Read every value below as a machine-learned estimate of what the stated method would give, not as a calculation or measurement. Some random noise has been added.

Surrogate r2SCAN+rVV10 puts the work of separation for TiO2-ended cubic perovskite-type BaTiO3 (001) covered first with O at 1/3 monolayer coverage and then with Cu (001) (remark: this method failed a lab check: a work of adhesion's change between two substrates) at 1.12 J m-2.
Our surrogate r2SCAN estimate of the best-site segregation energy (interface minus semiconductor interior) for the Zn-on-Si substitution sitting between the Yb (fcc) film and the SiGe (100) surface (remark: an idealized interface) is about -2.5 eV.
What does surrogate HSE06 give for the E_bind (neutral pair from neutral constituents, > 0 is attractive) of a defect pair of C at an interstitial site and Ba replacing Si in zinc-blende SiGe (F4̄3m, No. 216, modeled as an ordered alloy)? about 0.7 eV.
Here the complex binding energy (> 0 is attractive) for neutral pair from neutral constituents for Sb on O's site next to interstitial Hf in cubic Y2O3 (Ia-3) is given by surrogate HSE06 as 4.2 eV.
Method: surrogate HSE06; property: pair binding energy (neutral defects, positive = bound); structure: B on Ga's site next to Bi on As's site in zinc-blende GaAs (F-43m); value: 0.35 eV.
